At the ML-DFT-r2SCAN level, palladium silver telluride (Pd₃AgTe) (P2₁/m, No. 11) shows a sunlight absorbed by an opaque piece of 40.4 %.

According to ML-DFT-r2SCAN, Ag₂ZrSiO₅ (P4/nmm, No. 129) has a hydrostatic bulk modulus of 125 GPa.